Q: What does ML-r²SCAN give for Ag3RhF6 (P21/c)?
A: The electronic permittivity by r2SCAN is 3.61.

Task: estimate the ML-HSE result for melilite-type Ge$_2$O$_7$Sr$_2$Zn.
Answer: electronic permittivity 2.92

Task: estimate the ML-r²SCAN result for Cu$_3$RbS$_2$ (#12).
Answer: electronic permittivity 7.02

Task: estimate the ML-r²SCAN result for AgSTl (#62).
Answer: electronic permittivity 10.7

Task: estimate the ML-HSE result for B$_{15}$BaK$_7$O$_{30}$Y$_2$ (#155).
Answer: electronic permittivity 2.30

Q: What does ML-r²SCAN give for AlFNaO$_4$P (#12)?
A: The electronic permittivity by r2SCAN is 2.45.

Task: estimate the ML-r²SCAN+U and HSE06 result for NiPNO5 (Pmn21).
Answer: electronic permittivity 2.89

Task: estimate the ML-r²SCAN result for Cu$_2$GeMgTe$_4$ (#121).
Answer: electronic permittivity by r2SCAN 12.2

Q: What does ML-HSE give for Ba2MgF6 (P42/mnm)?
A: The electronic permittivity is 2.17.

Q: What does ML-r²SCAN give for Cs$_5$Hf$_2$O$_{12}$PaPb$_3$ (#2)?
A: The electronic permittivity is 3.78.

Q: What does ML-r²SCAN give for yttrium sulfate (Y$_2$(SO$_4$)$_3$) (#167)?
A: The electronic permittivity is 2.31.

Task: estimate the ML-r²SCAN and r²SCAN+rVV10 result for Ce(SeO$_4$)$_2$·4H$_2$O (#70).
Answer: electronic permittivity 3.32

Q: What does ML-r²SCAN give for Ag2MgSiTe4 (I-42m)?
A: The electronic permittivity is 8.1.

Task: estimate the ML-r²SCAN and r²SCAN+rVV10 result for Na2GeSe3 (Cmc21).
Answer: electronic permittivity 4.71

Task: estimate the ML-r²SCAN result for Hf$_5$O$_{19}$Si$_2$Tl$_4$W (#205).
Answer: electronic permittivity by r2SCAN 4.86

Q: What does ML-r²SCAN give for Cl$_2$OSi (#2)?
A: The electronic permittivity by r2SCAN is 2.38.

Q: What does ML-HSE give for Li8AlTl7Cd16Te32 (I-42m)?
A: The electronic permittivity is 7.45.

Q: What does ML-HSE give for Cs4Li3VCo2Cl14 (P21)?
A: The electronic permittivity is 2.84.

Q: What does ML-r²SCAN give for CaGa2Ge2As2 (R-3m)?
A: The electronic permittivity by r2SCAN is 13.2.

Task: estimate the ML-HSEsol result for Ba2In3GeAs5 (Pmma).
Answer: electronic permittivity 11.4

Task: estimate the ML-HSE result for BiCa$_2$Mn$_2$OSb (#107).
Answer: electronic permittivity 10.4

Task: estimate the ML-HSE06, on the structure from r²SCAN+U result for RbGdCuO3 (C2/m).
Answer: electronic permittivity 3.99

Q: What does ML-r²SCAN give for double perovskite Ca$_2$O$_6$SbSc?
A: The electronic permittivity is 3.89.

Q: What does ML-r²SCAN give for BaNd$_2$O$_7$Sc$_2$ (#136)?
A: The electronic permittivity is 4.34.